Properties predicted by machine learning for possibly hypothetical materials (not calculations).

Calculations on melt-quenched amorphous Zr27.2Sr14.7O36N22.1 with ML-r2SCAN meta-GGA (remark: a learned potential made the glass) yield a static dielectric constant of 20.4.
Calculations on amorphous Hf87B13 at 2.364 g/cm³ with ML-r2SCAN meta-GGA (remark: a learned potential made the glass) yield a static dielectric constant of 16.8.
Calculations on amorphous B56Si44 oxynitride with 35% N with ML-r2SCAN meta-GGA (remark: a learned potential made the glass) yield a static dielectric constant of 4.42.
Calculations on melt-quenched amorphous Hf22Al17.3O41.8N18.8 with ML-r2SCAN meta-GGA (remark: a learned potential made the glass) yield a static dielectric constant of 16.9.
With ML-r2SCAN meta-GGA, we obtain for melt-quenched amorphous Zn26.8Ti8.2Nb6.2O58.8 (remark: a learned potential made the glass) a static dielectric constant of 19.2.
Calculations on melt-quenched amorphous La19.6Ta13.1Hf1.7O65.6 with ML-r2SCAN meta-GGA (remark: a learned potential made the glass) yield a static dielectric constant of 22.0.
Calculations on melt-quenched amorphous Si26Mg6.5Al3.6O63.9 with ML-r2SCAN meta-GGA (remark: a learned potential made the glass) yield a static dielectric constant of 5.09.
Calculations on melt-quenched amorphous SiOH (atomic ratio Si:O:H = 74:9:17, 2.153 g/cm3) with ML-r2SCAN meta-GGA (remark: a learned potential made the glass) yield a static dielectric constant of 12.4.
Calculations on melt-quenched amorphous InGeSe (atomic ratio In:Ge:Se = 15:13:72) with ML-r2SCAN meta-GGA (remark: a learned potential made the glass) yield a static dielectric constant of 12.2.
Calculations on amorphous Zn85B15 oxide with ML-r2SCAN meta-GGA (remark: a learned potential made the glass) yield a static dielectric constant of 11.1.
Calculations on amorphous Ti52Zr31Nb17 oxide with ML-r2SCAN meta-GGA (remark: a learned potential made the glass) yield a static dielectric constant of 27.2.
With ML-r2SCAN meta-GGA, we obtain for melt-quenched amorphous TaInSe (atomic ratio Ta:In:Se = 36:25:39) (remark: a learned potential made the glass) a static dielectric constant of 22.0.